Neural-network predictions for real and hypothetical materials

monoclinic lithium potassium fluoride LiKF3 in #14 | ML-r²SCAN | effective mass of electrons 12 m0
triclinic CdAl2Te3Se in #1 | ML-r2SCAN+rVV10 | effective mass of electrons 0.26 m0
monoclinic C9H11AsO3S in #11 | ML-r2SCAN+rVV10 | effective mass of electrons 4 m0
RbIn3As4O15 in C2/c | ML-r²SCAN | effective mass of electrons 0.4 m0
monoclinic H4N3O3 in #14 | ML-r2SCAN+rVV10 | effective mass of electrons 9 m0
monoclinic CdB2Se4 in #9 | ML-r²SCAN | effective mass of electrons 0.6 m0
orthorhombic NH4CaBr3 in #26 | ML-r²SCAN | effective mass of electrons 0.4 m0
Mg10CaO10(OH)F in R3m | ML-r2SCAN+rVV10, without spin-orbit coupling, over all directions | effective mass of electrons 0.5 m0
triclinic potassium cerium copper chloride K2CeCuCl8 in #2 | ML-r2SCAN+rVV10 | effective mass of electrons 26 m0
orthorhombic barium hafnium oxide Ba2Hf3O8 in #44 | ML-r²SCAN | effective mass of electrons 0.8 m0
rhombohedral magnesium scandium titanium sulfide Mg2Sc3TiS8 in #166 | ML-r²SCAN | effective mass of electrons 1.2 m0
orthorhombic magnesium tin oxide MgSnO4 in #65 | ML-r²SCAN | effective mass of electrons 0.4 m0
triclinic yttrium vanadium oxide YVO4 in #2 | ML-r²SCAN | effective mass of electrons 5 m0
monoclinic KPH2Se2 in #12 | ML-r2SCAN+rVV10 | effective mass of electrons 0.5 m0
cubic rubidium protactinium sulfide RbPaS3 in #221 | ML-r2SCAN+rVV10 | effective mass of electrons 4 m0
monoclinic Ce2P3N7 in #15 | ML-r²SCAN | effective mass of electrons 19 m0
monoclinic gadolinium hafnium oxide Gd2HfO5 in #14 | ML-r²SCAN | effective mass of electrons 3 m0
Ba13Mg3SbF35 in P4 | ML-r²SCAN | effective mass of electrons 5 m0
triclinic C11H16Cl2P2O2Zn in #2 | ML-r2SCAN+rVV10 | effective mass of electrons 5 m0
monoclinic MnSb2Se4 in #12 | ML-r2SCAN+rVV10 | effective mass of electrons 0.4 m0
triclinic C5H8N6OS2 in #2 | ML-r2SCAN+rVV10 | effective mass of electrons 5 m0
orthorhombic zinc gallium fluoride ZnGaF5 in #71 | ML-r²SCAN | effective mass of electrons 0.5 m0
BaAlTcO6 in P312 | ML-r2SCAN+U | effective mass of electrons 1.7 m0
monoclinic lanthanum copper oxide LaCuO2 in #14 | ML-r²SCAN | effective mass of electrons 0.8 m0